# Properties predicted by machine learning (not calculations)

compound; space group; method; dip reflectance [%]
Bi4Se; R-3m, no. 166; ML-r²SCAN; 64.7
Bi4SiC2S; P-6m2, no. 187; ML-r²SCAN; 42.1
AuPd3Sr2Si4; P-4m2, no. 115; ML-r²SCAN; 40.0
Ag3Ni2Mg2; C2/m, no. 12; ML-r²SCAN; 54.7
Zn3Zr3N; Fd-3m, no. 227; ML-r²SCAN; 40.7
IrCu6Mg6; P6/mmm, no. 191; ML-r²SCAN; 60.9
Ga2Mo3HfC2; P3m1, no. 156; ML-r²SCAN; 44.5
ZnSc2As3; P-4m2, no. 115; ML-r²SCAN; 37.3
NiTe3Pt; C2/m, no. 12; ML-r²SCAN; 52.8
RhTiZr; Imma, no. 74; ML-r²SCAN; 51.2
Ba2Sr3Ca; C2/c; ML-r²SCAN; 47.4
Ru5MnZr6; R3m, no. 160; ML-r²SCAN; 49.7
GdTl; Pm-3m; ML-r²SCAN; 54.2
Fe2Y3S; P4/mmm, no. 123; ML-r²SCAN; 38.7
Al5GaNi6; Cmmm, no. 65; ML-r²SCAN; 30.7
Pt2Ir3V5Al4Mg2; P4/m, no. 83; ML-r²SCAN; 51.5
Ti2RhPt5; Pbam; ML-r²SCAN; 60.0
AgPd2Ta; P4/mmm, no. 123; ML-r²SCAN; 44.0
Bi3Zr11Sb4N3; I4/mmm, no. 139; ML-r²SCAN; 43.4
La4SiAs2Se; P2/m, no. 10; ML-r2SCAN+rVV10; 28.8
Ir3Co2As; P-4m2, no. 115; ML-r²SCAN; 57.0
Gd5OF4; I4/m, no. 87; ML-r²SCAN; 39.0
trititanium aluminide (Ti3Al); Pm-3m, no. 221; ML-r²SCAN; 51.9
Mn8Ti3Hf9; P4/mmm, no. 123; ML-r²SCAN; 44.7